Crystal & Symmetry & Functional & Young's modulus [GPa] \\
\hline
Sc4Al2O & I4/mmm & ML-r2SCAN & 127 \\
YCu4Al2 & I4/mmm & ML-r2SCAN & 151 \\
NaMgNbO4 & P21/c & ML-r2SCAN & 137 \\
TiTa2 & I4/mmm & ML-r2SCAN & 122 \\
Be5 O1 S4 & Cmc2$_1$ & ML-r2SCAN & 190 \\
O3 Pd1 Sn1 & Cmmm & ML-r2SCAN & 156 \\
Zr3VTe8 & P-3m1 & ML-r²SCAN+D4 & 36 \\
La4RhCu6Si6 & Im-3m & ML-PBEsol & 132 \\